A fitted model's guesses for known or invented materials.

ML-r²SCAN with HSE06's shift gives a-La0.45Pb0.28Hf0.21Si0.06O1.495 (remark: a learned potential made the glass; this method failed a lab check) a predicted Tauc gap of 3.31 eV.

ML-r²SCAN with HSE06's shift predicts that a-La0.84Sn0.16O1.58 (remark: a learned potential made the glass; this method failed a lab check) has a predicted Tauc gap of 4.42 eV.

ML-r²SCAN with HSE06's shift predicts that a-As26S39Se35 (remark: a learned potential made the glass; this method failed a lab check) has a predicted Tauc gap of 1.80 eV.

ML-r²SCAN with HSE06's shift gives a-Si0.76Al0.18B0.06OxNy (N/(N+O) = 0.64) (remark: a learned potential made the glass; this method failed a lab check) a predicted Tauc gap of 4.91 eV.